Rough figures, taken from calculations and perturbed at random

crystal & system & theory & remark & energy gain upon La_Hf(0) + La_Hf(+1) → La_Hf–La_Hf(+1) [eV] \\
\hline
polar orthorhombic HfO2 & La_Hf-La_Hf pair & approximate HSE06 & the host may rearrange around La_Hf–La_Hf(+1); the host may rearrange around La_Hf(+1) & 0.61 \\